Output of a DFT surrogate for real and hypothetical materials (not first-principles results):

We ran ML-DFT-HSE06 on Er4(Te4O10)(SO4)4 (No. 2) (remark: 4f levels left out) and found that its predicted band gap is 5.3 eV.
We ran ML-HSE06 + spin-orbit coupling on In0.3125Al0.6875Sb/ZnSe0.875Te0.125 on GaAs(001) (remark: this method failed a lab check) and found that its hole barrier from the first layer into the second is 1.6 eV.
We ran an ML model of a dielectric-dependent hybrid + spin-orbit coupling on the interface of β-(AlxGa1−x)2O3 (x = 0.25) with β-AlxIn1−xGaO3 (x = 0.75) on a (010) β-Al0.5In0.5GaO3 substrate (remark: this method failed a lab check) and found that its hole barrier from the first layer into the second is 0.1 eV.
When amorphous Al0.53Ta0.44B0.03O0.79N0.76 is calculated with ML-r²SCAN+rVV10 (remark: a learned potential made the glass), the density is 6.4 g/cm³.